{"formula": "Ca₃ZrSi₂O₉", "sg": "#14", "case": "Y_Ca", "xc": "ML-DD-RSH-CAM", "remark": "further charges may be stable", "transition level above valence band (+1/0) [eV]": 6.86}
{"formula": "antimony phosphide (SbP)", "sg": "#10", "xc": "ML-r2SCAN+rVV10", "bulk modulus [GPa]": 32.2}
{"formula": "ZrNbAlGe3", "sg": "C2", "case": "(100) surface", "xc": "ML-DFT (r2SCAN)", "work function [eV]": 4.13}
{"formula": "film of Rh(111) on SrF₂(110)", "xc": "ML-r2SCAN+rVV10 with HSE06 band edges", "electron barrier [eV]": 4.37}
{"formula": "junction between KTaO₃ and LaScₓY₁₋ₓO₃ (x = 0.75), strained to Ba₀.₅Sr₀.₅ZrO₃ (001)", "xc": "an ML model of a dielectric-dependent hybrid+SOC", "remark": "this method failed a lab check", "hole barrier from the first layer into the second [eV]": 0.22}
{"formula": "Al₃ReSn₃P₆O₂₄", "sg": "#148", "xc": "ML-r2SCAN, with HSE06's ε∞", "static dielectric constant": 10.4}
{"formula": "F-43m InSb(110) on P41212 GeO2(101), fit 2", "xc": "ML-r2SCAN+rVV10 with HSE06 band edges", "valence offset (film less substrate) [eV]": 3.68}
{"formula": "SrMg₂O₃", "sg": "#71", "xc": "ML-DFT (r2SCAN)", "mean electron effective mass [electron masses]": 0.45}
{"formula": "amorphous Al69Fe31 oxynitride with 67% N", "xc": "ML-r2SCAN+rVV10", "remark": "a learned potential made the glass", "density [g/cm³]": 3.75}
{"formula": "Sc5Hf4Pt", "sg": "P4/mmm", "xc": "ML-DFT (r2SCAN)", "shear modulus [GPa]": 42.8}
{"formula": "Sr₂PbS₄", "sg": "#40", "xc": "ML-DD-RSH-CAM with spin-orbit coupling", "estimated band gap [eV]": 3.36}
{"formula": "TbAl₂H₉", "sg": "#167", "case": "for T = 300 K", "xc": "ML-DFT (r2SCAN)", "isotopically pure lattice thermal conductivity [W/(m K)]": 7.4}